Learned estimates of DFT results for materials that may not exist

crystal, functional, result
R-3m NaYS2(10-14) on R-3m NaInS2(10-14), ML-r²SCAN+rVV10 with HSE06 band edges, valence band offset of NaYS2 with respect to NaInS2 0.09 eV
P21/m In6S7(101) on I-43d Bi4Si3O12(110), ML-r²SCAN+rVV10 with HSE06 band edges, valence band offset of In6S7 with respect to Bi4Si3O12 2.52 eV
P42/mnm SnO2(101) on P63/mmc BaAgSb(10-10), ML-r²SCAN+rVV10 with HSE06 band edges, valence band offset of SnO2 with respect to BaAgSb -3.44 eV
"orthorhombic FeSe2(010)/hexagonal K3Sb(10-11) stack, fit 2", ML-r²SCAN+rVV10 with HSE06 band edges, valence band offset of FeSe2 with respect to K3Sb -0.04 eV
cubic ZrO2(111)/cubic BaSnO3(100) stack, ML-r²SCAN+rVV10 with HSE06 band edges, valence band offset of ZrO2 with respect to BaSnO3 -0.18 eV
hexagonal MoTe2(0001)/orthorhombic KAs(010) stack, ML-r²SCAN+rVV10 with HSE06 band edges, valence band offset of MoTe2 with respect to KAs -0.83 eV
orthorhombic Ba5Sb4(001)/cubic SiC2N4(100) stack, ML-r²SCAN+rVV10 with HSE06 band edges, valence band offset of Ba5Sb4 with respect to SiC2N4 3.14 eV
orthorhombic YScO3(100)/cubic CuCl(100) stack, ML-r²SCAN+rVV10 with HSE06 band edges, valence band offset of YScO3 with respect to CuCl -2.10 eV